crystal	theory	mass density [g/cm^3]
glassy Ga7Ge32Sb27Se34 (at.%)	an ML model of a learned potential	5.16